# Properties predicted by machine learning

compound	symmetry	case	theory	remark	result
Al4Ge6As2O21	P21	-	ML-r²SCAN	-	shear modulus 52 GPa
Ba₅Si₇	P6̄2m	-	ML-r²SCAN	-	shear modulus 25.8 GPa
HfPd₇	I4/mmm	(105) slab	ML-r²SCAN	-	work function 4.79 eV
Ca₇(SN₂)₃F₈	R3̄m	-	ML-r2SCANh	without LO-TO splitting	top optical phonon 1210 cm-1
Ta₂Si(101)/CaI₂(0001)	-	-	ML-r2SCAN+rVV10 with HSE06 band edges	this method failed a lab check	electron barrier 0.66 eV
La₃Pt₂Zn₂Ge₄	Immm	neutral germanium monovacancy, Ge-rich limit	ML-r²SCAN	-	defect formation energy 2.09 eV
RbLi₃Pa₄O₁₂	Im3̄	-	ML-r²SCAN	-	mean electron mass 6.3 m_e
interface between Tl(0001) and Y₂SiO₅(1̄11)	-	-	ML-r2SCAN+rVV10	this method failed a lab check	work of separation 0.58 J/m²
amorphous Al53Cu47 oxide	-	-	ML-r2SCAN+rVV10	a learned potential made the glass	formation energy -2.41 eV/atom
Ga-Te-Si glass (4 at.% Te and 3 at.% Si, balance Ga)	-	-	an ML model of a learned potential	-	density 4.74 g/cm³
molybdenum monocarbide (MoC)	Fm3̄m	(100) slab	ML-GGA-PBEsol	-	surface energy 1.05 J/m2
TlSn₂Sb	P4/mmm	(211) slab	ML-r2SCAN+rVV10	-	surface energy 0.48 J/m2
trigermanium tetranitride (Ge₃N₄)	P6₃/m	indium on the germanium site	ML-r2SCAN with HSE06 band edges	further charges may be stable	transition level above valence band (0/-1) 0.89 eV
AuAl2 on Si(111), with segregated Mo	-	-	ML-r2SCAN with HSE06 band edges	this method failed a lab check	electron barrier 0.63 eV
NdPdSb₂	P4/nmm	Pd_Sb + Sb_Pd antisite pair, charge: 0	ML-r²SCAN	-	energy to exchange two nearby atoms 2.02 eV
Ba₃SrP₁₆Pd₃₂	I4/m	-	ML-r²SCAN	-	shear modulus 36.8 GPa
monolayer MoSSe (S side down) on Cu3Au(111)	-	-	ML-r2SCAN+rVV10	-	unrelaxed work of separation 0.85 J/m²
Hg₂Ge₂AsP₃	C2	oxygen on the arsenic site, under the most favorable growth conditions for the defect	ML-r2SCAN with HSE06 band edges	further charges may be stable	formation energy with Fermi level in mid gap 1.62 eV
interface of Si₀.₀₉₃₇₅Ge₀.₉₀₆₂₅ with GaAs₀.₁₂₅P₀.₆₂₅Sb₀.₂₅ (substrate: Ge(110))	-	-	ML-HSE06+SOC	this method failed a lab check	hole barrier from the first layer into the second 0.44 eV
BaP₈	P1̄	carbon on the phosphorus site, under the most favorable growth conditions for the defect	ML-r2SCAN with HSE06 band edges	further charges may be stable	formation energy with Fermi level in mid gap 1.66 eV
RhNiMg2ZnAl3	P4mm	(110) surface	an ML model of the study of adsorption in HSE06 (starting from r2SCAN+rVV10's structures)	-	adsorption energy of CO by HSE06 -1.58 eV
Sr₂Ga₂Te₅	Pna2₁	tellurium monovacancy	ML-r2SCAN+rVV10 with HSE06 band edges	further charges may be stable	transition level above valence band (+1/0) 0.58 eV
RaW₄O₁₀	C2/c	-	ML-r2SCAN+U	without LO-TO splitting	top optical phonon 801 cm-1
PtGe₂S	P2₁/c	-	ML-r²SCAN	-	shear modulus 55 GPa